Estimates from a network trained on simulations for known or invented materials (not first-principles results):

Within ML-HSE, K2Rb6TlSi3Br7Cl14 (space group P-1) is found to have a high-frequency dielectric constant ε_∞ of 2.7.
GdF3 (space group Pm-3m) was studied in ML-r²SCAN (remark: without LO-TO splitting), where its highest optical phonon frequency at Γ equals 440 cm⁻¹.
A dilute Co solute in Rh (space group Fm-3m) was studied in ML-r²SCAN, where its solution energy referenced to the solute's elemental chemical potential equals 0.2 eV.
The (11-21) surface of Hf2Nb5N5 (space group P-31m) was studied in ML-RPBE, where its RPBE-calculated hydrogen adsorption energy ΔE_H* equals -0.9 eV.
Within ML-r²SCAN, strontium nickel niobate (Sr3NiNb2O9) (space group P-3m1, No. 164) is found to have a K_0 of 160 GPa.
Within ML-r2SCAN+rVV10, a-SiO2-Nb2O5 (molar ratio 95.3:4.7) (remark: a learned potential made the glass) is found to have a density ρ of 2.4 g/cc.
Within ML-HSE06 + spin-orbit coupling, InAs0.9375P0.0625/Al0.625Ga0.375As0.25Sb0.75 on InP(001) (remark: this method failed a lab check) is found to have a valence band step from Al0.625Ga0.375As0.25Sb0.75 to InAs0.9375P0.0625 of -0.3 eV.
A (110)-oriented surface of Sr8Ti8N15 (space group P-4m2, No. 115) was studied in ML-r²SCAN, where its WF equals 2.5 eV.
Within ML-r²SCAN, CeZr7O16 (space group Fm-3m) is found to have an estimated band-gap energy of 2.3 eV.
Sc8ThGe2S8 (space group P2/m, No. 10) was studied in ML-r²SCAN, where its formation energy equals -1.9 eV per atom.
Within ML-r²SCAN, La15Fe4Cu6Au15 (space group Cmcm, No. 63) is found to have a room-temperature resistivity of 133 uOhm cm.
Sr2Al3ZnGa3O12 (space group P1, No. 1) was studied in ML-r2SCAN and r2SCAN+rVV10, where its static dielectric constant κ equals 9.
Na2Pd (space group Fm-3m) was studied in ML-r²SCAN, where its room-temperature resistivity equals 20 uOhm cm.
Within ML-r²SCAN, a (211)-oriented surface of HoCu3S4 (space group Pm-3n, No. 223) is found to have a r²SCAN adsorption energy of O of 1.0 eV.
Within ML-r2SCAN+rVV10 with HSE06 band edges, the CaO (100)/ZnO (0001)A heterojunction is found to have a valence band step from ZnO to CaO of -0.1 eV.
Within ML-r2SCAN+rVV10 with HSE06 band edges, HfN (100)/1L-ZrNCl (remark: this method failed a lab check) is found to have an electron Schottky barrier of -0.2 eV.
Within ML-r²SCAN, PTeO5 (space group Pnma, No. 62) is found to have a formation energy of -1.6 eV per atom.
the InGaP2 (110)/YGa2 interface was studied in ML-r²SCAN, where its interfacial energy σ equals 0.2 J/m².
a ZnO/Mg0.125Cd0.125Zn0.75O heterostructure grown on Mg0.3125Zn0.6875O(0001) was studied in ML-HSE06 + spin-orbit coupling (remark: this method failed a lab check), where its conduction band step from ZnO to Mg0.125Cd0.125Zn0.75O equals -0.2 eV.
Within ML-HSE, NdBe3P3 (space group P63/mmc) is found to have a high-frequency dielectric constant ε_∞ of 11.
Within ML-HSE, Tl2In2Sb2O7 (space group P-3m1, No. 164) is found to have a formation energy of -1.2 eV per atom.
Within ML-r2SCAN+rVV10 and HSE06, Ra3AlPSe10 (space group Cm, No. 8) is found to have a static dielectric constant κ of 10.
a-Te48Ge33Sb19 was studied in ML-r2SCAN+rVV10 (remark: a learned potential made the glass), where its elastic modulus (E) equals 27 GPa.
FePb4P5 (space group P1, No. 1) was studied in ML-r²SCAN (remark: without LO-TO splitting), where its highest optical phonon frequency at Γ equals 414 cm⁻¹.
Within ML-HSE06 + spin-orbit coupling, an Al0.5625Ga0.4375As0.6875P0.3125/In0.125Al0.875As0.5Sb0.5 heterostructure grown on GaAs(001) (remark: this method failed a lab check) is found to have a conduction band step from Al0.5625Ga0.4375As0.6875P0.3125 to In0.125Al0.875As0.5Sb0.5 of -0.1 eV.
S on Bi's site in BiTlS3 (space group Pnma) (in the growth that favours it most) was studied in ML-r2SCAN+rVV10 with HSE06 band edges (remark: further charges may be stable), where its midgap formation energy equals 1.0 eV.
The (015) surface of Sn3SeS2 (space group Immm) was studied in ML-r2SCAN+rVV10, where its WF equals 4.1 eV.
Within ML-r2SCAN+rVV10 with HSE06 band edges, Al (111) on a C (110) (diamond type) substrate is found to have an electron Schottky barrier of 4.2 eV.
Sb on Te's site in Cu3NbTe4 (space group P-43m) (in the growth that favours it most) was studied in ML-r2SCAN+rVV10 with HSE06 band edges (remark: further charges may be stable), where its midgap formation energy equals 0.8 eV.
amorphous Al59Si25La16 oxide was studied in ML-r2SCAN+rVV10 (remark: a learned potential made the glass), where its formation energy equals -3.3 eV per atom.
Within ML-r²SCAN, Sc on ZnS(001) is found to have an interfacial energy σ of -3.1 J/m².
a-ZrO2-Bi2O3-TiO2 (molar ratio 66.3:18.3:15.4) was studied in ML-r2SCAN with HSE06's shift (remark: a learned potential made the glass; this method failed a lab check), where its estimated Tauc bandgap E_g equals 3.8 eV.